1. La5RuPb3 (P63/mcm), (11-22) surface: ML-DFT-r2SCAN surface energy 0.7 J m-2
2. triclinic HgIn₃AsSe₄ (P1): ML-r2SCAN+rVV10 isotopically pure average lattice thermal conductivity at room temperature (r2SCAN, BTE) 1.2 W/(m·K)
3. orthorhombic calcium sulfide (Ccce), migration of the Ca vacancy, ion charge: 2, path: the easiest: ML-r2SCAN+rVV10 on a learned potential's paths migration energy ΔEm 1.5 eV
4. hexagonal carbon (P6₃/mmc), dilute F on a lattice site: ML-r2SCAN+rVV10 solution energy relative to the elemental solute 4.6 eV
5. MnVGaAg (P-3m1): ML-DFT-r2SCAN ħω_p 3.6 eV
6. amorphous SiO₂/HfO₂ with a mixed-oxide dipole layer (50% Sr, 50% Zr): ML-DFT-r2SCAN (remark: a learned potential made the glass; this method failed a lab check; the HfO2 is largely crystalline) Vth shift -0.69 V
7. orthorhombic YRhCuZn intermetallic (Pmma): ML-r2SCAN+rVV10 E_f -0.5 eV per atom
8. monoclinic MgSb₂O₄ (C2/c): ML-r2SCAN+rVV10 (remark: without LO-TO splitting) ω_max(Γ) 737 cm^-1
9. Ni3B on CdS(10-10): ML-r2SCAN with HSE06 band edges (remark: this method failed a lab check) n-type Schottky barrier 0.3 eV
10. CuAu8Ir2 (C2/m): ML-DFT-r2SCAN E_f 0.1 eV per atom
11. tetragonal Ta₃O₇F (P4̄m2): ML-DFT-r2SCAN CBM effective mass 0.7 m0
12. orthorhombic Cs₂PdSeS (Imm2): ML-r2SCAN+rVV10 CBM effective mass 1.0 m0
13. PbTiO3/BiAl0.25Sc0.75O3 on SrTiO3(001): an ML model of a dielectric-dependent hybrid + SOC (remark: this method failed a lab check) ΔEc (BiAl₀.₂₅Sc₀.₇₅O₃ relative to PbTiO₃) 0.8 eV
14. Rb3Nb4O12 (P1): ML-DFT-r2SCAN (remark: without LO-TO splitting) ω_max(Γ) 900 cm^-1
15. orthorhombic CaNi₄Zn intermetallic (Cmmm): ML-DFT-r2SCAN shear modulus of elasticity 62 GPa
16. Ge₁₂Sb₁₀Te₇₈ glass: ML-r2SCAN+rVV10 (remark: a learned potential made the glass) formation energy relative to the pure elements 0.1 eV per atom